A fitted model's guesses for materials that may not exist (not simulated directly).

We ran ML-DFT-r2SCAN on orthorhombic C16H16O6 [Pbam] and found that its optical permittivity ε_opt is 2.85. When monoclinic Mg4NiO5 [C2/m] is calculated with ML-r²SCAN+U and HSE06, the optical permittivity ε_opt is 3.29. When rhombohedral Cs3Tb5Ag2S10 [R-3m] is calculated with ML-DFT-HSE06, the optical permittivity ε_opt is 5.10. When K2AgLaCl6 [P21/c] is calculated with ML-DFT-r2SCAN, the electronic part of the relative permittivity at the r²SCAN level is 2.91. We ran ML-DFT-r2SCAN on tetragonal Li2TeC3 [P-4n2] and found that its electronic part of the relative permittivity at the r²SCAN level is 5.08. We ran ML-DFT-HSE06 on monoclinic In2SnO5 [C2/c] and found that its optical permittivity ε_opt is 4.02. We ran ML-DFT-r2SCAN on orthorhombic Er2ZnSe4 [Pnma] and found that its optical permittivity ε_opt is 6.30. We ran ML-DFT-HSE06 on tetragonal TmSF [P4/nmm] and found that its optical permittivity ε_opt is 5.11.